| Formula | Space group | Case | Method | Result |
|---|---|---|---|---|
| triclinic Y8Cu7MgO20 | P1, no. 1 | (001) surface plane | ML-RPBE | adsorption energy of O by RPBE 2.38 eV |
| Fe3Zn5 | Cmmm | (132) surface | an ML model of the study of adsorption in HSE06 (starting from r2SCAN's structures) | adsorption energy of H by HSE06 -0.65 eV |
| VFeCoSn | F-43m | (110) surface | ML-RPBE | adsorption energy of H by RPBE -0.68 eV |
| triclinic SrNbO4 | P-1, no. 2 | (110) surface plane | ML-RPBE | adsorption energy of C by RPBE 4.23 eV |